Surrogate-model predictions

compound & functional & remark & work per unit area to separate the interface into two free surfaces [J/m2] \\
\hline
hexagonal molybdenum diselenide (0001) grown on cubic barium sulfide (100) & ML-predicted r²SCAN+rVV10 & - & 0.35 \\
hexagonal cobalt(0001) grown on cubic lead sulfide (100) & ML-predicted r²SCAN+rVV10 & this method failed a lab check: work of separation & 1.85 \\
monoclinic titanium monoxide (20$\bar{1}$) grown on cubic sodium chloride (100) & ML-predicted r²SCAN+rVV10 & this method failed a lab check: work of separation & 0.61 \\
Cmcm Fe3Al2Si4(010) on F-43m LiAlSi(110) & ML-predicted r²SCAN+rVV10 & this method failed a lab check: work of separation & 2.02 \\
hexagonal Ta$_2$AlC(0001) grown on tetragonal digallium pentatelluride (121) & ML-predicted r²SCAN+rVV10 & this method failed a lab check: work of separation & 3.07 \\
tetragonal V$_8$N(100) grown on cubic lanthanum(110) & ML-predicted r²SCAN+rVV10 & - & 2.91 \\
C2/c Cu6Sn5(100) on P4/mbm Hf3Ge2(110) & ML-predicted r²SCAN+rVV10 & - & 2.96 \\
rhombohedral LiPb(10$\bar{1}$1) grown on tetragonal TaRu(110) & ML-predicted r²SCAN+rVV10 & - & 2.4 \\